According to ML-r²SCAN+rVV10 with HSE06 band edges, X1 oxyorthosilicate-type La₂SiO₅(1̄01) with a NiAl(110) overlayer has an electron barrier of 2.58 eV.
According to ML-r2SCAN meta-GGA, Ta₉Ti₅Pd₈Ru₂ in #162 has an estimated band gap of 0.00 eV.
According to ML-r2SCAN meta-GGA, La2MgAg4Zn3 in P-4m2 has a plasma frequency of 4.42 eV.
According to ML-HSE06 hybrid DFT, Na₂Ga₁₁O₁₇ in #166 has an estimated band gap of 0.00 eV.
According to ML-r2SCAN meta-GGA, amorphous Se₀.₅₁Ti₀.₃₈Zr₀.₁₁ (remark: a learned potential made the glass) has a static dielectric constant of 20.4.
According to ML-r²SCAN+rVV10, the PtTe/ZrS₂ monolayer junction has a unrelaxed work of separation of 0.29 J/m².
At the ML-r²SCAN with HSE06 band edges level, Sc(Mg) in Mg₄Nb₂O₉ in #165 (remark: further charges may be stable) shows a transition level above valence band (+1/0) of 4.38 eV.
At the ML-r²SCAN with HSE06's shift level, amorphous Si₀.₆P₀.₂₃Al₀.₁₇O₂.₀₃ (remark: a learned potential made the glass; this method failed a lab check) shows an estimated Tauc gap of 7.45 eV.
According to ML-PBEsol+U, Sr₃MoO₆ in #1 has a static dielectric constant of 18.2.
According to ML-RPBE, the (101̄0) face of Sc₂CS in #194 has an adsorption energy of N by RPBE of -0.50 eV.
At the ML-r2SCAN meta-GGA level, CsRb₂HgH₅ in #140 shows a hole mass of 1.04 m_e.
According to ML-r2SCAN meta-GGA, Mg₃Be in contact with a-Al₂O₃, interfacial oxygen 4.5 nm⁻² (remark: a learned potential made the glass; this method failed a lab check) has an effective work function of 3.27 eV.